Estimated by a model fitted to DFT

LaRu2(110) [Fd-3m] on a Ta2GaC(0001) [P6_3/mmc] substrate | surrogate r2SCAN+rVV10 | work of interfacial separation: 4.72 J m⁻²
BiF3(100) [Pnma] on a SnTe(100) [Fm-3m] substrate | surrogate r2SCAN+rVV10 | work of interfacial separation: 0.42 J m⁻²